# Estimates from a network trained on simulations for known or invented materials

With ML-r2SCAN and r2SCAN+rVV10, we obtain for SmAlTe3 [Ama2] a total (electronic + ionic) dielectric constant of 12.
With ML-r2SCAN and r2SCAN+rVV10, we obtain for CdAl3Sb5 [P21] a total (electronic + ionic) dielectric constant of 14.
With ML-r2SCANh, we obtain for BiScSe3 [P21/c] a total (electronic + ionic) dielectric constant of 31.
With ML-DFT (r2SCAN), we obtain for Rb9In4As7 [Cmce] a total (electronic + ionic) dielectric constant of 13.